Approximate values from a learned model for materials that may not exist (not first-principles results)

Within ML-r2SCAN meta-GGA, C₂Hf₄SSn (space group P6̄m2, #187) is found to have a K/G of 1.48.

A neutral N vacancy in TiTcSbN3 (space group Pmm2) was studied in ML-r2SCAN meta-GGA, where its vacancy-induced Δμ_tot equals 0.003 Bohr magnetons.

The (100) surface plane of BaO₆Ti₂Zn (space group C2/c, #15) was studied in ML-r2SCAN meta-GGA, where its estimated surface band gap equals 3.76 eV.

Within ML-r²SCANh, KCeThN3 (space group C2/m) is found to have a mass per unit volume of 6.74 g/cm^3.

A substitutional fluorine impurity at the selenium site (FSe) in Al₃As₂CuSe₂ (space group P4̄m2, #115) (optimal growth conditions for forming the defect) was studied in ML-r²SCAN with HSE06 band edges (remark: further charges may be stable), where its E_f(q = -1, EF = E_VBM) equals 3.73 eV.

AsO₆TaZn (space group P3̄1c, #163) was studied in ML-r2SCAN meta-GGA, where its total intensity of the IR-active modes equals 8626 km/mol.

Within ML-r2SCAN meta-GGA, CuEu₄Ni₃O₁₆V₄ (space group I4mm, #107) is found to have an energy gain of the FM state over the most stable alternative spin configuration of -6 meV per magnetic atom.

LiYSe2 (space group R-3m) was studied in ML-r2SCAN meta-GGA, where its IR intensity of the most intense mode equals 1047 km/mol.

Within ML-r2SCAN meta-GGA, Au₂MnZn₃ (space group Cmmm, #65) is found to have a Poisson coefficient of 0.362.

LaMgCu (space group P-62m) was studied in ML-r2SCAN meta-GGA, where its DOS at the Fermi level equals 0.89 per eV per atom.

The (001) surface plane of Ca₂CrNpO₆ (space group P2₁/c, #14) (from the bulk band edges) was studied in ML-r²SCAN+U, where its conduction band minimum below the vacuum level equals 2.41 eV.

Within ML-r²SCAN+rVV10, BaP₂Sn₂Sr (space group P4mm, #99) is found to have an AU of 1.58.

Within ML-r²SCAN+U, BaNNb₂O₅Sr (space group P3̄1m, #162) is found to have a F_vib including zero-point energy at 200 K of 44.5 meV per atom.

Br₈LiNaTl₂ (space group P2₁3, #198) was studied in ML-r²SCAN+rVV10 shifted to the HSE06 gap, where its Abbe number equals 7.3.

Within ML-r²SCAN+rVV10 with HSE06 band edges, Li on Hg's site in La2Hg4Se4S3 (space group C2/m) (remark: further charges may be stable) is found to have a (0/-) charge transition level below the CBM of 1.63 eV.

Within ML-r²SCAN+rVV10 and HSE06, C₁₂H₈Br₂MnZn₄ (space group Pnnm, #58) is found to have an IR intensity of the most intense mode of 444 km/mol.